To the reader: each result here is what a machine-learned model estimates the named functional would give, not a calculation or measurement. Some random noise has been added.

The ML-predicted HSE06 result for the pairing energy (neutral defects, positive if bound) of a substitutional Cu dopant adjacent to a substitutional F dopant in diamond-cubic germanium (Fd-3m) is 1.6 eV.
In this work, the trap binding energy (last interstitial only, all species neutral, positive if trapped) for a single MgV defect in diamond-cubic germanium after capturing an extra Cu atom between lattice sites at the ML-predicted HSE06 level is about 2.2 eV.
Our ML-predicted r2SCAN+rVV10 estimate of the work of separation after relaxation for the Sn (100)/MoO2 (010) interface with 1.08 ML of Cl (remark: this method has passed no lab check, and failed one on pairs that react) is 0.9 J m⁻².
The interface segregation energy (lowest-energy interface site minus semiconductor bulk site) that ML-predicted r2SCAN assigns to Mg on the Si sublattice at the boundary between Si (111) and a film of RhGa (relaxed from COD 1540930) (remark: an idealized interface) is -3.3 eV.
Here the bulk-to-interface segregation energy for Mg at a site normally held by Si at the interface that Si (001) forms with Pt (remark: an idealized interface) is given by ML-predicted r2SCAN as about -3.25 eV.
The table lists the ML-predicted HSE06 association energy (neutral defects, > 0 is attractive) for Nb at an interstitial site adjacent to Na at the Ce position (Nb_{i}–Na_{Ce}) in fluorite ceric oxide as 5.6 eV.
The ML-predicted r2SCAN+rVV10 value of the relaxed separation energy per unit area for β-silicon nitride-structured Si3N4 (10-10) covered first with an amount of F equivalent to 3/4 ML and then with Al (111) (remark: this method failed its lab check) is 3.0 J m⁻².
